Ba3Y4O9 (barium yttrium oxide) (R32), Y(i) center by ML-HSE06 (remark: further charges may be stable) → ε(1+/0) − Ev 4.47 eV
Lu2Zr2O7 (lutetium zirconium oxide) (C2/m), V(Lu) center by ML-HSE06 (remark: further charges may be stable) → ε(1+/0) − Ev 1.42 eV
MgCd3Se4 (magnesium cadmium selenide) (P-43m), Cd(i) center by ML-HSE06 (remark: further charges may be stable) → ε(1+/0) − Ev 2.03 eV
HoGaBr6 (C2/c), Se on Br's site by ML-r²SCAN+rVV10 with HSE06 band edges (remark: further charges may be stable; 4f levels left out) → ε(1+/0) − Ev 1.34 eV
NbO(AsO4) (P4/n), W on Nb's site by ML-HSE06 (remark: further charges may be stable) → ε(1+/0) − Ev 3.55 eV
Cu2InGaO4 (copper indium gallium oxide) (P-3m1), Mg(In) center by ML-DD-RSH-CAM (remark: further charges may be stable) → ε(1+/0) − Ev 0.42 eV
Cd3SeS2 (Fdd2), In(Cd) center by ML-HSE06 (remark: further charges may be stable) → ε(1+/0) − Ev 1.87 eV
SnSi23Se48 (C2), Sn(i) center by ML-HSE06 (remark: further charges may be stable) → ε(1+/0) − Ev 1.35 eV